crystal	space group	method	result
ordered YSn0.5Ge0.5	Amm2	ML-r²SCAN	unscreened plasma energy of free electrons 3.7 eV
Sc4MgTe7	P-3m1	ML-r²SCAN+rVV10 shifted to the HSE06 gap	predicted onset above band gap 0.71 eV